# Values estimated by a neural network for materials that may not exist (not calculations)

| Formula | Space group | Functional | Result |
|---|---|---|---|
| ordered SrEu2Al0.5Ga1.5 | P31m | ML-r²SCAN | bulk modulus B 29 GPa |
| ZnMnY4O8 | F-43m | ML-HSE06, on the structure from r2SCAN+U, of the electrons alone, at long wavelengths | n 1.9 |